A machine-learned model estimated all of the following values to approximate the stated functional; they are not calculations or measurements. Some random noise has been added.

Entry for a defect pair of lithium replacing silicon and the ruthenium interstitial (Li_Si–Ru_i) in zinc-blende Si0.5Ge0.5 (alloy in an ordered configuration): ML-estimated HSE06 hybrid DFT pair binding energy (neutral pair from neutral constituents, positive = bound) = 2.4 eV.
The table lists the ML-estimated HSE06 hybrid DFT interstitial trapping energy (energy before capture minus energy after, neutral charge states throughout) for an interstitial Na atom added to a dopant-vacancy complex of composition Ga3V in diamond-cubic Ge (#227) as 2.15 eV.
The short answer is that the ML-estimated HSE06 hybrid DFT binding energy for neutral defects (positive if bound) for Sr on Ge's site next to vanadium on Si's site in zinc-blende SiGe (F-43m, an ordered alloy) is 2.8 eV.
Result for Pd on Si's site next to interstitial Ta in zinc-blende SiGe (F-43m, an ordered alloy), ML-estimated HSE06 hybrid DFT level, pairing energy for neutral defects (positive = bound): 2.1 eV.
